{"formula": "Bi2OTe2", "sg": "#129", "xc": "ML-r²SCAN+rVV10", "ZPE [meV atom⁻¹]": 23.3}
{"formula": "GaSbO4", "sg": "#113", "xc": "ML-r²SCAN+U", "ZPE [meV atom⁻¹]": 76}
{"formula": "ScF3", "sg": "#63", "xc": "ML-DFT-r2SCAN", "ZPE [meV atom⁻¹]": 55.9}
{"formula": "NaWF6", "sg": "#225", "xc": "ML-DFT-r2SCAN", "ZPE [meV atom⁻¹]": 47.0}